Values estimated by a neural network for known or invented materials (not simulated directly):

- Fe3F8·2H2O [P-1]: ML-r²SCAN+U and HSE06 optical dielectric constant 2.54
- PtHg₇As₁₆ [P1]: ML-r²SCAN+rVV10 E_form 0.08 eV per atom